Estimates for ideal, clean interfaces

## tetragonal Pd4S(100) on monoclinic ZrO2(11-1)
estimated r2SCAN+rVV10 results
remark: this method failed a lab check: work of separation
work of separation: 1.3 J/m^2

## antifluorite Ir2P(111) on delafossite PtCoO2(01-12)
estimated r2SCAN+rVV10 results
work of separation: 2.3 J/m^2

## Fm-3m Au(110) on P63/mmc Tc(10-10)
estimated r2SCAN+rVV10 results
work of separation: 3.3 J/m^2

## Fm-3m KCl(110) on R-3m KYS2(10-14)
estimated r2SCAN+rVV10 results
work of separation: 0.4 J/m^2